Estimates for ideal, clean interfaces

compound & theory & remark & work of separation [J m⁻²] \\
\hline
R-3m HgIn(10-14) on Pnma TcP3(100) & ML-r2SCAN+rVV10 & this method failed a lab check: work of separation & 1.4 \\
ThOSe(001) grown on Ba2CaWO6(110) & ML-r2SCAN+rVV10 & - & 0.6 \\
Bi(0001) grown on Ag(100) & ML-r2SCAN+rVV10 & - & 1 \\
Ga(001) grown on SrPd5(11-21) & ML-r2SCAN+rVV10 & - & 3.1 \\